compound  symmetry  system  theory  remark  ionization energy [eV]
monoclinic Ag4Hf5O12 (silver hafnium oxide)  C2/m  (31-3) surface plane  ML-r2SCAN+rVV10  -  5.92
Cr3O8  P-1  (010) surface  ML-r2SCAN+U+rVV10  -  7.88
KRb3Al4As4O14  Cmc21  (010) surface  ML-r2SCAN  -  4.34
orthorhombic CdI2 (cadmium iodide)  Ibam  (010) surface plane  ML-r2SCAN+rVV10  -  6.68
cubic HfSn6O8 (hafnium tin oxide)  F-43m  (110) surface plane  ML-r2SCAN+rVV10  -  5.14
triclinic ErH2(BH4)  P-1  (-221) surface plane  ML-r2SCAN  4f levels left out  6.33
rhombohedral CsYS2 (cesium yttrium sulfide)  R-3m  (10-14) surface plane  ML-r2SCAN+rVV10  -  4.52
triclinic Pb4In2O7 (lead indium oxide)  P-1  (110) surface plane  ML-r2SCAN  -  5.01
La4Al3GaO12  R-3c  (10-14) surface  ML-r2SCAN  -  6.31
orthorhombic K2CuAsSe4  Fddd  (103) surface plane  ML-r2SCAN  -  4.45
NaLi3MoO5  P-1  (1-10) surface  ML-r2SCAN+U  -  5.44
monoclinic Ba4Au2O7 (barium gold oxide)  P21/c  (10-1) surface plane  ML-r2SCAN  -  3.32
orthorhombic Na5CuO2(OH)2  Pnma  (100) surface plane  ML-r2SCAN  -  2.86
Ag4AlTe2I3  I-4m2  (114) surface  ML-r2SCAN+rVV10  -  5.62
monoclinic MgWTe3O12  P2  (110) surface plane  ML-r2SCAN  -  7.61
monoclinic CaAsO2I  P21/m  (001) surface plane  ML-r2SCAN  -  6.57
triclinic HgGeF6  P-1  (111) surface plane  ML-r2SCAN+rVV10  -  9.60
PrSF  P4/nmm  (101) surface  ML-r2SCAN  4f levels left out  6.16
KAg2NbSe4  Ama2  (010) surface  ML-r2SCAN+rVV10  -  5.03
SiFe4O8  I-4  (100) surface  ML-r2SCAN  -  6.80
triclinic Ca2ZrVO6 (calcium zirconium vanadium oxide)  P-1  (001) surface plane  ML-r2SCAN  -  2.95
tetragonal Li2PbZrF8 (lithium lead zirconium fluoride)  I-4  (110) surface plane  ML-r2SCAN  -  8.01
Nb2O5  Pmmn  (001) surface  ML-r2SCAN+rVV10  -  8.63
monoclinic RbDy(CO3)2  C2/c  (001) surface plane  ML-r2SCAN  4f levels left out  6.36
monoclinic Rb4SrGd2ThO8  C2/m  (20-1) surface plane  ML-r2SCAN  -  2.92
Mg4HgTe5  R3m  (11-20) surface  ML-r2SCAN+rVV10  -  5.66
tetragonal Si7S4  I-42m  (102) surface plane  ML-r2SCAN  -  5.19
monoclinic Se12Ge6O27Cl4F2  C2  (001) surface plane  ML-r2SCAN+U+rVV10  -  7.14
tetragonal KSnP (potassium tin phosphide)  P4/nmm  (001) surface plane  ML-r2SCAN  -  2.39
monoclinic CsLi3Zn3SnSb4  C2/m  (110) surface plane  ML-r2SCAN  -  3.42
orthorhombic Ag2ScAlHf2Po8  P2221  (001) surface plane  ML-r2SCAN  -  4.88
tetragonal Fr2CaH4 (francium calcium hydride)  I4/mmm  (001) surface plane  ML-r2SCAN  -  3.79